Rough figures, taken from calculations and perturbed at random

When C on O's site next to Sn on Hf's site in monoclinic HfO2 is calculated with approximate HSE06, the binding energy (attraction positive) for C_O(-2) + Sn_Hf(0) → C_O–Sn_Hf(-2) is 0.89 eV.
When C on the O site paired with a Cu_i interstitial in α-Al2O3 is calculated with approximate HSE06 (remark: a level of C_O–Cu_i may be missing), the binding energy (attraction positive) for C_O(0) + Cu_i(+1) → C_O–Cu_i(+1) is 1.9 eV.
We ran approximate HSE06 on S on O's site next to interstitial F in alpha-quartz SiO2 (remark: F_i can rearrange into a lower defect) and found that its binding energy with pair and constituents neutral is 2.05 eV.
When the complex formed by a substitutional vanadium impurity at the Si site and a substitutional F impurity at the C site in 4H-SiC is calculated with approximate HSE06 hybrid DFT, the binding energy of the complex (positive = bound) for (F_C-vanadium_Si)⁻ from F_C⁰ + vanadium_Si⁻ is 1.95 eV.